| Compound | Symmetry | System | Functional | Work function [eV] |
|---|---|---|---|---|
| Ba2ScIrO3 | Cmcm | (170) surface | ML-r²SCAN | 2.12 |